Surrogate-model predictions

hafnium ditelluride (0001) on a gold(100) substrate
functional: surrogate r2SCAN+rVV10
ideal work of separation (W_sep): 0.84 J m-2

tungsten mononitride (0001) on a LiPb(10-11) substrate
functional: surrogate r2SCAN+rVV10
ideal work of separation (W_sep): 3.2 J m-2